Rough figures, taken from calculations and perturbed at random.

Property: electron barrier from AlInN2 into GeTe; system: the cubic GeTe(110)/orthorhombic AlInN2(100) [wurtzite (11-20)] heterojunction; approximate r2SCAN+rVV10 with HSE06 band edges value: -0.90 eV.
Next is migration of the Co interstitial in monoclinic HfO2 (#14, q = +2, unpaired electrons: 1) (remark: If the spin changes on the way, to 3 unpaired electrons, the barrier in r2SCAN could be as low as 3.10 eV; If the spin changes on the way, to 3 unpaired electrons, the barrier in HSE06 could be as low as 2.89 eV), where approximate DFT-r2SCAN puts the energy barrier for migration along [1 0 1] at 3.58 eV.
Note that the approximate PBE0 E(4+/3+) - E_VBM for the Ti_Zr–N_O pair in monoclinic ZrO2 (#14) is about 1.6 eV.
As for B on C's site next to Ge on C's site in C (Fd-3m), the minimum computed energy of the pair at 2.95 Å relative to the pair at its shortest separation (total charge -1) with approximate DFT-r2SCAN comes out at -1.21 eV.
The approximate r2SCAN+rVV10 functional places the ideal work of separation (W_sep) for bcc Mo(100)/chalcopyrite CuAlTe2(001) (remark: this method failed a lab check: work of separation) at 2.2 J/m2.
Modelling C on N's site next to S on N's site in BN (F-43m) with approximate DFT-r2SCAN, one finds that the minimum computed energy of the pair at 3.61 Å relative to the pair at its shortest separation (total charge 0) is about 0.3 eV.
With exchange and correlation described by approximate DFT-r2SCAN, the upper-bound estimate of the three-dimensional migration energy barrier for migration of the W interstitial in GaN (q = +3, unpaired electrons: 1) is 1.3 eV.
At the approximate DFT-r2SCAN level, the electron barrier from GaN into In0.25Ga0.75N for the In0.25Ga0.75N/GaN(0001) interface is -0.7 eV.
